Surrogate-model predictions

Formula & Theory & Remark & Work of separation [J m⁻²] \\
\hline
cubic V(111)/rhombohedral MgPSe3(0001) stack & ML-predicted r2SCAN+rVV10 & this method failed a lab check: work of separation & 3.63 \\
cubic YMg(100)/cubic Y2C3(100) stack & ML-predicted r2SCAN+rVV10 & - & 2.48 \\